A fitted model's guesses for materials that may not exist (not first-principles results).

Q: What does ML-r2SCAN meta-GGA give for orthorhombic Cu3SnSe2S2 in Fmm2?
A: The opaque-surface solar absorptance α_sol is 68.6 %.

Task: estimate the ML-r2SCAN meta-GGA result for orthorhombic Ti-Pd-Zn compound Ti2Pd9Zn in Pmma.
Answer: opaque-surface solar absorptance α_sol 37.4 %

Task: estimate the ML-r2SCAN meta-GGA result for hexagonal calcium magnesium germanide Ca2MgGe3 in P6/mmm.
Answer: opaque-surface solar absorptance α_sol 55.1 %

Task: estimate the ML-r2SCAN+rVV10 result for cubic Ba-Ga-V compound Ba3GaV in Pm-3m.
Answer: opaque-surface solar absorptance α_sol 47.4 %

Q: What does ML-r2SCAN meta-GGA give for trigonal Ce2Y2MnFeGe6 in P-31m?
A: The opaque-surface solar absorptance α_sol is 48.7 %.

Task: estimate the ML-r2SCAN meta-GGA result for orthorhombic Mn-V-Ru compound Mn2VRu5 in Pbam.
Answer: opaque-surface solar absorptance α_sol 31.8 %

Q: What does ML-r2SCAN meta-GGA give for tetragonal NbSbAg2 in P4/mmm?
A: The opaque-surface solar absorptance α_sol is 47.7 %.

Task: estimate the ML-r2SCAN meta-GGA result for TiSe in P63/mmc.
Answer: opaque-surface solar absorptance α_sol 49.6 %

Q: What does ML-r2SCAN meta-GGA give for monoclinic Ir-Ga compound Ir3Ga4 in C2/m?
A: The opaque-surface solar absorptance α_sol is 46.2 %.

Task: estimate the ML-r2SCAN meta-GGA result for MoRuAs in Pnma.
Answer: opaque-surface solar absorptance α_sol 42.3 %

Q: What does ML-r2SCAN meta-GGA give for orthorhombic Hf-Fe-Mo-Ir compound Hf4Fe3Mo3Ir3 in Cmme?
A: The opaque-surface solar absorptance α_sol is 38.9 %.

Task: estimate the ML-r2SCAN meta-GGA result for TiNb6Ga2 in C2/m.
Answer: opaque-surface solar absorptance α_sol 36.6 %